Surrogate-model predictions for real and hypothetical materials (not first-principles results):

Formula & Symmetry & Functional & Result \\
\hline
Rb$_2$Sr$_2$C$_3$O$_9$ & Pc & ML-r²SCAN & estimated minimum direct band gap 5.23 eV \\
BaSrCuO$_3$ & C2/m & ML-r²SCAN & lattice vibrational free energy at 600 K -103 meV/atom \\
Y$_6$SnAs$_2$Te$_3$ & C2/m & ML-r²SCAN+rVV10 & reflectance at 550 nm 30.5 % \\
Sr$_5$Ho$_8$Mn$_4$O$_{21}$ & I4/m & ML-r²SCAN+U & lattice vibrational free energy at 50 K 51.6 meV/atom \\
Rb2KTl3F6 & C2/m & ML-r²SCAN shifted to the HSE06 gap & birefringence (λ = 589 nm) 0.0114 \\
GaCr$_3$S$_6$ & P3m1 & ML-r²SCAN+D4 & elastic modulus (E) 98 GPa \\
Fr2CsTl3Ag3Br9 & P21/m & ML-r²SCAN+rVV10 shifted to the HSE06 gap & threshold energy for direct absorption of 1 per micrometer 3.71 eV \\
ordered Ba$_{0.125}$Sr$_{0.875}$ & P$\bar{6}$m2 & ML-r²SCAN & reflectance at 450 nm 62.4 % \\